{"formula": "Zr₆CON₂", "sg": "R3", "xc": "ML-r²SCAN", "density of states at the Fermi level with spin-orbit coupling [per eV per atom]": 0.462}
{"formula": "Zr₂InTe₄", "sg": "P2/m", "xc": "ML-r²SCAN+rVV10", "density of states at the Fermi level with spin-orbit coupling [per eV per atom]": 0.420}
{"formula": "Y2Pd4AsSn3", "sg": "P-4m2", "xc": "ML-r²SCAN", "density of states at the Fermi level with spin-orbit coupling [per eV per atom]": 0.488}
{"formula": "Ca8Rh2Sn", "sg": "C2/m", "xc": "ML-r²SCAN", "density of states at the Fermi level with spin-orbit coupling [per eV per atom]": 0.536}
{"formula": "Ir4Ge3B", "sg": "Pm", "xc": "ML-r²SCAN", "density of states at the Fermi level with spin-orbit coupling [per eV per atom]": 0.363}
{"formula": "GaZnCaSr", "sg": "Amm2", "xc": "ML-r²SCAN", "density of states at the Fermi level with spin-orbit coupling [per eV per atom]": 0.69}
{"formula": "ordered CuGe₀.₅Si₀.₅", "sg": "Pm", "xc": "ML-r²SCAN", "density of states at the Fermi level with spin-orbit coupling [per eV per atom]": 0.265}
{"formula": "Hf2PtCu3Al2", "sg": "P3m1", "xc": "ML-r²SCAN", "density of states at the Fermi level with spin-orbit coupling [per eV per atom]": 0.307}
{"formula": "ordered Mg₀.₂₅Zn₀.₇₅Ni", "sg": "I4/mmm", "xc": "ML-r²SCAN", "density of states at the Fermi level with spin-orbit coupling [per eV per atom]": 0.278}
{"formula": "Mn₃Ti₆ScMg₃", "sg": "Fmmm", "xc": "ML-r²SCAN", "density of states at the Fermi level with spin-orbit coupling [per eV per atom]": 0.66}
{"formula": "CoNi₃", "sg": "Cmmm", "xc": "ML-r²SCAN", "density of states at the Fermi level with spin-orbit coupling [per eV per atom]": 1.07}
{"formula": "Ba₆SiPt₅Rh", "sg": "R3̄m", "xc": "ML-r²SCAN", "density of states at the Fermi level with spin-orbit coupling [per eV per atom]": 0.408}